{"formula": "Ba2LaNiBiMo2O12", "sg": "P-1", "xc": "ML-r2SCAN+U", "electron m* (∥ c) [m_0]": 5}
{"formula": "RbAuS", "sg": "Cmcm", "xc": "ML-r2SCAN+rVV10", "electron m* (∥ c) [m_0]": 0.4}
{"formula": "Ca3Mg3HBrN3Cl", "sg": "Cm", "xc": "ML-r2SCAN+rVV10", "electron m* (∥ c) [m_0]": 0.8}
{"formula": "orthorhombic GaLiSe2", "sg": "Pmc2_1, orthorhombic", "xc": "ML-r2SCAN+rVV10", "electron m* (∥ c) [m_0]": 0.24}
{"formula": "orthorhombic AlCu2YSr2O7", "sg": "Ima2, orthorhombic", "xc": "ML-r2SCAN", "electron m* (∥ c) [m_0]": 0.7}
{"formula": "Sr5Ca15Ge8P24", "sg": "C2", "xc": "ML-r2SCAN+rVV10", "electron m* (∥ c) [m_0]": 0.5}
{"formula": "orthorhombic TiGa2MnO6", "sg": "Pmm2, orthorhombic", "xc": "ML-r2SCAN+U", "electron m* (∥ c) [m_0]": 5}
{"formula": "orthorhombic C6H14Br4P4", "sg": "Pnnm, orthorhombic", "xc": "ML-r2SCAN+rVV10", "electron m* (∥ c) [m_0]": 1.5}
{"formula": "MgSi2B12", "sg": "Pnma", "xc": "ML-r2SCAN", "electron m* (∥ c) [m_0]": 0.7}
{"formula": "triclinic HgIn2ZnMg3As6", "sg": "P-1, triclinic", "xc": "ML-r2SCAN", "electron m* (∥ c) [m_0]": 0.17}
{"formula": "triclinic CuLaSrN2", "sg": "P-1, triclinic", "xc": "ML-r2SCAN", "electron m* (∥ c) [m_0]": 0.7}
{"formula": "tetragonal GdTeBr", "sg": "P4/nmm, tetragonal", "xc": "ML-r2SCAN+rVV10", "electron m* (∥ c) [m_0]": 1.4}
{"formula": "orthorhombic InCsAs", "sg": "Fdd2, orthorhombic", "xc": "ML-r2SCAN+rVV10", "electron m* (∥ c) [m_0]": 0.3}
{"formula": "trigonal OsBiNaO6", "sg": "P312, trigonal", "xc": "ML-r2SCAN", "electron m* (∥ c) [m_0]": 4}
{"formula": "hexagonal Ir2Fr3H9", "sg": "P6_3/mmc, hexagonal", "xc": "ML-r2SCAN", "electron m* (∥ c) [m_0]": 0.8}
{"formula": "monoclinic NaLa4YO8", "sg": "C2/c, monoclinic", "xc": "ML-r2SCAN", "electron m* (∥ c) [m_0]": 0.8}